Calculated results with some random noise added

zinc-blende ZnTe, Mo_i migration, q=0 by approximate DFT-r2SCAN (remark: The search reached its limit of time before it had tried every likely hop, so a lower path is likelier than usual; At the highest saddle the closed shell isn't the lowest electronic state; If the spin changes on the way, to 4 unpaired electrons, the barrier in r2SCAN could be as low as 0.58 eV; If the spin changes on the way, to 4 unpaired electrons, the barrier in HSE06 could be as low as 0.59 eV; If the spin changes on the way, to 2 unpaired electrons, the barrier in r2SCAN in the smaller cell could be as low as 1.16 eV) → migration barrier (in all three dimensions) 1.95 eV
corundum alumina, S_i migration, q=-2 by approximate DFT-HSE06 → migration barrier (in all three dimensions) 2.1 eV
CaF2 [Fm-3m], Sc migration by the vacancy mechanism, fluorite-type, on Ca's site, paired with a vacancy of Ca, charge -1 by approximate DFT-r2SCAN → migration barrier (in all three dimensions) 2.47 eV
wurtzite aluminum nitride, Sn_i migration, q=0 by approximate DFT-HSE06 (remark: r2SCAN's barrier changed by +0.33 eV from the smaller supercell to the larger, so it may not be converged in the cell's size) → migration barrier (within the (0 0 1) plane) 0.95 eV
diamond-cubic germanium, Mo_i migration, q=0 by approximate DFT-r2SCAN (remark: At the highest saddle the closed shell isn't the lowest electronic state; If the spin changes on the way, to 2 unpaired electrons, the barrier in r2SCAN in the smaller cell could be as low as 0.80 eV; If the spin changes on the way, to 4 unpaired electrons, the barrier in r2SCAN could be as low as 0.80 eV; If the spin changes on the way, to 4 unpaired electrons, the barrier in HSE06 could be as low as 0.87 eV) → migration barrier (in all three dimensions) 1.39 eV